Estimated by a model fitted to DFT

Task: estimate the ML-hybrid DFT (HSE06) result for the aluminum-calcium pair (Al_{Ga}–Ca_{Ga}) in gallium antimonide GaSb.
Answer: association energy for (Al_{Ga}-Ca_{Ga})^{-1} from Al_{Ga}^{0} + Ca_{Ga}^{-1} (positive means attraction) 0 eV

Q: What does ML-predicted hybrid DFT (HSE06) give for the arsenic-scandium pair (As_{O}–Sc_{Hf}) in monoclinic HfO2?
A: The association energy for Fermi level at the host's own trapped hole's level (positive means attraction) is 1.64 eV.

Q: What does ML-estimated hybrid DFT (HSE06) give for the barium-beryllium pair (Ba_{In}–Be_{In}) in c-In2O3 (remark: shallow levels aren't counted)?
A: The charge-state transition level (+1/0) under the CBM is 1.83 eV.

Task: estimate the surrogate hybrid DFT (HSE06) result for interstitial H next to interstitial N in monoclinic ZrO2 [P21/c] (remark: shallow levels aren't counted).
Answer: charge-state transition level (0/-1) referenced to the VBM 3.42 eV

Q: What does ML-hybrid DFT (HSE06) give for the boron-titanium pair (B_{N}–Ti_{B}) in h-BN?
A: The association energy for Fermi energy at mid-gap (positive means attraction) is 1.63 eV.

Task: estimate the ML-hybrid DFT (HSE06) result for vacancy-mediated niobium diffusion on the gallium sublattice in β-Ga2O3 (3- charge state).
Answer: migration barrier 2.27 eV

Q: What does ML-predicted hybrid DFT (HSE06) give for Sr on Ti's site next to interstitial H in anatase TiO2 [I41/amd]?
A: The association energy for Fermi energy at mid-gap (positive means attraction) is 0.24 eV.

Q: What does surrogate hybrid DFT (HSE06) give for the arsenic-vacancy pair (As_{C}–V_{Si}) in 4H-SiC (remark: shallow levels aren't counted)?
A: The charge-state transition level (+1/0) referenced to the VBM is 0.45 eV.

Q: What does estimated hybrid DFT (HSE06) give for the fluorine-chromium pair (F_{O}–Cr_{i}) in magnesium oxide MgO (remark: shallow levels aren't counted)?
A: The charge-state transition level (+2/+1) referenced to the VBM is 4.3 eV.

Task: estimate the estimated DFT (r2SCAN) result for vacancy-mediated boron diffusion on the zinc sublattice in zinc oxide ZnO (1- charge state).
Answer: migration barrier 2.03 eV

Q: What does ML-predicted hybrid DFT (HSE06) give for the zirconium-nitrogen pair (Zr_{Ga}–N_{i}) in gallium nitride GaN?
A: The association energy for neutral pair from neutral constituents (positive means attraction) is 2.11 eV.

Q: What does ML-hybrid DFT (HSE06) give for the silver-tantalum pair (Ag_{Al}–Ta_{Al}) in α-Al2O3?
A: The association energy for (Ag_{Al}-Ta_{Al})^{-2} from Ag_{Al}^{-2} + Ta_{Al}^{0} (positive means attraction) is 0.37 eV.